Predictions of a model fitted to DFT for possibly hypothetical materials (not calculations).

cubic potassium hexabromoselenate (K2SeBr6) (space group No. 225) / ML-r2SCAN+rVV10 / electron effective mass m* 0.35 m0
tetragonal Hg2SiTe4 (space group No. 82) / ML-r2SCAN+rVV10 / electron effective mass m* 0.141 m0
orthorhombic Cd14TiSe16 (space group No. 28) / ML-r2SCAN+rVV10 / electron effective mass m* 0.150 m0
Cs2KYCl6 (space group P21/c) / ML-r2SCAN+rVV10 / electron effective mass m* 3.8 m0
rhombohedral CrTi3(PO4)6 (space group No. 146) / ML-r2SCAN / electron effective mass m* 13.1 m0
triclinic AsAg16In8Al7Se16S16 (space group No. 1) / ML-r2SCAN, over all directions / electron effective mass m* 0.245 m0
monoclinic Sr5TaN5 (space group No. 8) / ML-r2SCAN / electron effective mass m* 0.45 m0
orthorhombic CH5N5O (space group No. 43) / ML-r2SCAN / electron effective mass m* 7.3 m0